Values estimated by a neural network (not first-principles results).

At the ML-r2SCAN+rVV10 level, ScTi2Te4 (C2/m) shows a shear modulus of 33.7 GPa. At the ML model of the study of adsorption in HSE06+D4 (starting from r2SCAN's structures) level, the (01-1) surface plane of Al2Cu9Si6Ir6Au6 (P1) shows an adsorption energy ΔE_H calculated with HSE06+D4 of -0.67 eV. At the ML-r2SCAN+rVV10 with HSE06 band edges level, the NiSi2(111)/single-layer MoS2 contact (remark: this method failed a lab check) shows a Schottky barrier to the conduction band of 0.50 eV. According to ML-DFT-r2SCAN, the (001) surface of Na2SiS3 (P21) has a surface energy σ of 0.25 J m-2. According to ML-DFT-r2SCAN, the (111) surface of BeTe (F-43m) (from the bulk band edges) has an ionization energy of 5.39 eV. At the ML-r2SCAN+rVV10 level, PbF2(111) (Fm-3m) on top of Ta3S2(010) (Aem2) (remark: this method failed a lab check) shows a work of separation (WoS) of 0.41 J m-2. At the ML-DFT-HSE06 level, amorphous Se-Ge-As (16 at.% Ge and 13 at.% As, balance Se) (remark: a learned potential made the glass) shows an estimated band gap excluding tail states of 2.35 eV. According to ML-r2SCAN+rVV10 with HSE06 band edges, the Ni3Sn4(001) (C2/m)/LaGaO3(100) (Pnma) interface (remark: this method failed a lab check) has a Schottky barrier to the conduction band of 1.86 eV.